Surrogate-model predictions

At the ML-estimated DFT (r2SCAN) level, W migration by the vacancy mechanism in Al2O3 (R-3c) (corundum, on Al's site, paired with a vacancy of Al, charge -3) shows a migration barrier of 2.9 eV. At the estimated hybrid DFT (HSE06) level, Zr_{Sc}-Be_{i} in bixbyite Sc2O3 shows an E_bind (positive if bound) for Zr_{Sc}^0 + Be_{i}^0 -> (Zr_{Sc}–Be_{i})^0 of 0.6 eV. At the surrogate hybrid DFT (HSE06) level, C_{La}-Cd_{La} in rhombohedral AlLaO3 (No. 167) shows an E_bind (positive if bound) for C_{La}^3+ + Cd_{La}^+ -> (C_{La}–Cd_{La})^4+ of 0.58 eV. According to ML-predicted hybrid DFT (HSE06), Ta_{Ge}-V_{Ge} in diamond-cubic Ge has an E_bind (positive if bound) for n-type limit, EF = Ec of 1.81 eV. According to ML-estimated hybrid DFT (HSE06), Hf_{Ga}-P_{Ga} in alpha-GaN has an E_bind (positive if bound) for Hf_{Ga}^+ + P_{Ga}^2+ -> (Hf_{Ga}–P_{Ga})^3+ of -0.76 eV. According to ML-estimated hybrid DFT (HSE06), B on Zn's site next to Cu on Zn's site in zinc-blende ZnS (F-43m) (remark: shallow levels aren't counted) has a charge-state transition level (+/0) referenced to the VBM of 0.52 eV. According to ML-predicted hybrid DFT (HSE06), F_{O}-Ni_{i} in hexagonal La2O3 (No. 164) (remark: shallow levels aren't counted) has a charge-state transition level (-/2-) under the CBM of 0.32 eV. At the surrogate hybrid DFT (HSE06) level, Si_{Zr}-Mn_{i} in monoclinic ZrO2 shows an E_bind (positive if bound) for Fermi level at the host's own trapped hole's level of 0.87 eV.